Estimates, from a fitted model

The ML-estimated lattice thermal conductivity of ZnSiSb2 is close to 6.6 W m⁻¹ K⁻¹. The ML-estimated formation enthalpy per atom of CeAlNi₄ is close to -0.56 eV/atom. The ML-estimated formation enthalpy per atom of SrNdI₅ is close to -1.7 eV/atom. The ML-estimated bandgap of Cu1.92N0.72O0.18Br0.18 is close to 2.0 eV.